Machine-learning estimates, not calculations

Within surrogate HSE06, a nearest-neighbor pair of a Na atom at an interstitial site and the Hf vacancy in polar orthorhombic HfO2 (space group Pca21) is found to have a binding energy of the pair in charge state 0 of 1.95 eV.